ML-DFT-r2SCAN predicts that TaPd3Mo8 (space group Cmmm) has a reflectance at the dip minimum of 59 %.

ML-DFT-r2SCAN predicts that CaNi2Ga2 (space group I4/mmm) has a reflectance at the dip minimum of 48 %.

ML-DFT-r2SCAN gives RuMnVGe (space group P-6m2) a reflectance at the dip minimum of 54 %.

ML-DFT-r2SCAN gives YbMgP2Ru2 (space group P6_3/mmc) a reflectance at the dip minimum of 42 %.

ML-DFT-r2SCAN predicts that MoFe3CrMn2Lu (space group C2/m) has a reflectance at the dip minimum of 53 %.

ML-DFT-r2SCAN predicts that Sc3Ge2O4 (space group C2/m) has a reflectance at the dip minimum of 29 %.

ML-DFT-r2SCAN predicts that Y4Se5In (space group P4/mmm) has a reflectance at the dip minimum of 13 %.

ML-DFT-r2SCAN gives Cu4LaSr (space group Pmmm) a reflectance at the dip minimum of 44 %.

ML-DFT-r2SCAN predicts that Ca7Ba2N15 (space group Pa-3) has a reflectance at the dip minimum of 9 %.

ML-DFT-r2SCAN predicts that AlFe2SbN (space group P4/mmm) has a reflectance at the dip minimum of 46 %.

ML-DFT-r2SCAN predicts that Sn2AgVCa2 (space group Pmc2_1) has a reflectance at the dip minimum of 44 %.

ML-DFT-r2SCAN gives NbZr2In (space group P4/mmm) a reflectance at the dip minimum of 48 %.

ML-DFT-r2SCAN gives Ni4AgZr3 (space group R-3m) a reflectance at the dip minimum of 43 %.

ML-DFT-r2SCAN gives Ir2CrTi3 (space group P4/mmm) a reflectance at the dip minimum of 50 %.

ML-DFT-r2SCAN gives CuNi3Co3 (space group P4/nmm) a reflectance at the dip minimum of 60 %.

ML-DFT-r2SCAN gives V3Cu2Si (space group R-3m) a reflectance at the dip minimum of 52 %.

ML-DFT-r2SCAN gives Zr3Hf3GeO3 (space group C2/m) a reflectance at the dip minimum of 46 %.

ML-DFT-r2SCAN predicts that Rh7ReZr2La2 (space group P3m1) has a reflectance at the dip minimum of 53 %.

ML-DFT-r2SCAN gives PtMg3Ta5 (space group P6_3/mcm) a reflectance at the dip minimum of 52 %.

ML-DFT-r2SCAN predicts that ScHf6Sb2 (space group P-62m) has a reflectance at the dip minimum of 44 %.

ML-DFT-r2SCAN predicts that ZrV4Mo5 (space group P4/mmm) has a reflectance at the dip minimum of 56 %.

ML-DFT-r2SCAN predicts that Sr2Ca2Au3 (space group R-3m) has a reflectance at the dip minimum of 27 %.

ML-DFT-r2SCAN predicts that Rh2PtNiFeMnTa2 (space group I-4m2) has a reflectance at the dip minimum of 52 %.

ML-DFT-r2SCAN gives InCu2Tm2 (space group P4/mbm) a reflectance at the dip minimum of 44 %.